{"formula": "RuO2/α-Ga2O3(0001) stack", "xc": "ML-r2SCAN meta-GGA", "γ_int [J m-2]": 1.21}
{"formula": "crystalline MoW/amorphous ZrO2", "xc": "ML-r2SCAN meta-GGA", "remark": "a learned potential made the glass", "unrelaxed interfacial separation energy per unit area [J m-2]": 2.82}
{"formula": "Ta4Nb3Cr (113)", "sg": "P4/mmm", "xc": "ML-r2SCAN meta-GGA", "vacuum work function [eV]": 4.01}
{"formula": "RuTl on amorphous HfO2", "xc": "ML-r2SCAN meta-GGA", "remark": "a learned potential made the glass; this method failed a lab check", "effective work function [eV]": 3.99}
{"formula": "Zn4MoN4", "sg": "P21/c", "xc": "ML-r2SCAN meta-GGA", "bulk modulus B0 [GPa]": 138}
{"formula": "R-3m CdCN2(11-20) on F-43m ZnSe(110)", "xc": "ML-r2SCAN+rVV10", "remark": "this method failed a lab check", "work of interfacial separation [J m-2]": 0.70}
{"formula": "NaTa4O8", "sg": "Cm", "xc": "ML-r2SCAN meta-GGA", "shear modulus G [GPa]": 99}
{"formula": "ML HfS2 on an In(101) electrode", "xc": "ML-r2SCAN+rVV10 with HSE06 band edges", "remark": "this method failed a lab check", "n-type Schottky barrier height [eV]": 0.24}
{"formula": "amorphous Al0.35Si0.3Zr0.17Sr0.18O1.156N0.326", "xc": "ML-r2SCAN with HSE06's shift", "remark": "a learned potential made the glass; this method failed a lab check", "estimated E_Tauc [eV]": 4.36}
{"formula": "CuAlO2", "sg": "P63/mmc", "case": "point defect Zn(Cu), growth conditions giving the lowest defect formation energy", "xc": "ML-r2SCAN with HSE06 band edges", "remark": "further charges may be stable", "midgap formation energy [eV]": 2.16}
{"formula": "CuMnGaF3", "sg": "Cc", "xc": "ML-r2SCAN+rVV10", "estimated energy band gap [eV]": 0.67}
{"formula": "Cu(001) on top of β-gallia-type Ga2O3(010)", "xc": "ML-r2SCAN+rVV10 with HSE06 band edges", "n-type Schottky barrier height [eV]": 1.26}
{"formula": "Pu2HfH7 (01-11)", "sg": "P-3m1", "xc": "ML-r2SCAN meta-GGA", "vacuum work function [eV]": 3.01}
{"formula": "In0.375Ga0.625As0.75P0.25–In0.4375Al0.1875Ga0.375P heterointerface, (001) orientation, at the in-plane lattice constant of In0.5625Al0.4375P", "xc": "ML-HSE06 + SOC", "remark": "this method failed a lab check", "CBO (In0.4375Al0.1875Ga0.375P relative to In0.375Ga0.625As0.75P0.25) [eV]": 0.50}
{"formula": "Cu2Cd3Cl8", "sg": "I-43m", "xc": "ML-r2SCAN+rVV10", "mh* [m_0]": 10.5}
{"formula": "Al0.8125Ga0.1875As0.9375P0.0625–Al0.9375Ga0.0625As0.0625P0.9375 heterointerface, (001) orientation, at the in-plane lattice constant of GaAs0.75P0.25", "xc": "ML-HSE06 + SOC", "remark": "this method failed a lab check", "CBO (Al0.9375Ga0.0625As0.0625P0.9375 relative to Al0.8125Ga0.1875As0.9375P0.0625) [eV]": -0.40}
{"formula": "Ni2Al2Ge2O9", "sg": "P-3c1", "xc": "ML-r2SCAN+U", "shear modulus G [GPa]": 124}
{"formula": "RuNb/amorphous HfO2", "xc": "ML-r2SCAN meta-GGA", "remark": "a learned potential made the glass", "unrelaxed interfacial separation energy per unit area [J m-2]": 2.86}
{"formula": "ZnGa2Sn2", "sg": "P4/mbm", "xc": "ML-r2SCAN meta-GGA", "ωp [eV]": 7.78}
{"formula": "Ta2VRe", "sg": "Fm-3m", "case": "(331) surface", "xc": "ML-r2SCAN meta-GGA", "vacuum work function [eV]": 4.26}
{"formula": "Cd0.875Hg0.125S–Ga0.3125In0.6875P heterointerface, (110) orientation, at the in-plane lattice constant of In0.3125Ga0.6875P", "xc": "ML-HSE06 + SOC", "remark": "this method failed a lab check", "CBO (In0.6875Ga0.3125P relative to Hg0.125Cd0.875S) [eV]": 0.65}
{"formula": "CaLa2F8", "sg": "C2/m", "case": "point defect V(F)", "xc": "ML-HSE06 hybrid DFT", "remark": "further charges may be stable", "(-/0) CTL above the VBM [eV]": 8.24}
{"formula": "Al2ZrMoO8", "sg": "I-4", "xc": "ML-r2SCAN meta-GGA", "me* [m_0]": 2.8}
{"formula": "Cs3LiIrO4 (100)", "sg": "C2/c", "xc": "ML-r2SCAN meta-GGA", "IP [eV]": 1.89}